| compound | space group | case | functional | remark | ionization potential [eV] |
|---|---|---|---|---|---|
| RbAgHfS$_{3}$(201) | P2$_{1}$/m, #11 | from the bulk band edges | ML-DFT-r2SCAN | - | 4.24 |
| NdSiSe$_{3}$(0001) | R-3, #148 | from the bulk band edges | ML-r2SCAN+rVV10 | 4f levels left out | 6.33 |
| Ca$_{3}$In$_{2}$P$_{4}$(112) | Pnma, #62 | from the bulk band edges | ML-r2SCAN+rVV10 | - | 4.08 |
| Tb2CdS4 | Fd-3m | (100) surface, from the bulk band edges | ML-r2SCAN+rVV10 | 4f levels left out | 6.00 |
| Ga2SeS2 | I41md | (100) surface, from the bulk band edges | ML-r2SCAN+rVV10 | - | 6.06 |
| Ge$_{2}$TeO$_{6}$(110) | Cmce, #64 | from the bulk band edges | ML-DFT-r2SCAN | - | 6.99 |
| NaScO2 | R-3m | (11-20) surface, from the bulk band edges | ML-DFT-HSE06 | - | 5.66 |
| Zn2WO5 | Cmcm | (001) surface, from the bulk band edges | ML-DFT-r2SCAN | - | 7.16 |